Calculated results with some random noise added

approximate HSE06 predicts that carbon replacing an oxygen atom next to a hydrogen interstitial in monoclinic HfO2 (remark: C_O–H_i(+7) may not be converged; the host may rearrange around C_O(+6); C_O(+6) may not be converged) has a complex binding energy, C_O(+6) + H_i(+1) → C_O–H_i(+7) of -1.44 eV.